formula  symmetry  method  shear modulus G [GPa]
Mg3Ag4  R-3  ML-r2SCAN  26.4